According to ML-r²SCAN, Rb₂ThB₂O₆ (space group R3̄m, no. 166) has an electron effective mass m* of 0.61 m_e. According to ML-r²SCAN, BiLi₃O₄ (space group C2/m, no. 12) has an electron effective mass m* of 0.60 m_e. At the ML-r²SCAN+rVV10 level, N₁₃H₉BrOSe (space group P2₁, no. 4) shows an electron effective mass m* of 11.9 m_e. According to ML-HSE06 with spin-orbit coupling where it matters, over all directions, SrLi2Al2CdF12 (space group P63mc) has an electron effective mass m* of 0.66 m_e. According to ML-r²SCAN, LiTiSeF (space group P4/nmm, no. 129) has an electron effective mass m* of 1.81 m_e. According to ML-r²SCAN, MnLa₂O₂Se₂ (space group P4̄m2, no. 115) has an electron effective mass m* of 1.40 m_e. According to ML-r²SCAN+rVV10, SnLiCsP₂ (space group C2/m, no. 12) has an electron effective mass m* of 0.29 m_e. At the ML-r²SCAN+rVV10 level, InSHSe (space group Cmc2₁, no. 36) shows an electron effective mass m* of 0.241 m_e. According to ML-r²SCAN+U, LiNiCrP₂O₈ (space group Cm, no. 8) has an electron effective mass m* of 7.5 m_e. At the ML-r²SCAN+rVV10 level, Tl₂KGeCl₉ (space group Pm, no. 6) shows an electron effective mass m* of 1.07 m_e. At the ML-r²SCAN level, Mg₂BTaO₆ (space group R3̄, no. 148) shows an electron effective mass m* of 1.96 m_e. At the ML-r²SCAN level, TaVGe2As6O24 (space group Pna21) shows an electron effective mass m* of 12.4 m_e. At the ML-r²SCAN+U level, CsMnF6 (space group P-1) shows an electron effective mass m* of 11.8 m_e. At the ML-r²SCAN level, TiSmO₃Cl (space group C2/m, no. 12) shows an electron effective mass m* of 7.2 m_e. According to ML-r²SCAN, LiPPbS7 (space group R3m) has an electron effective mass m* of 0.74 m_e. According to ML-r²SCAN+U, La₄Sb₃MgO₁₂ (space group P1̄, no. 2) has an electron effective mass m* of 1.84 m_e.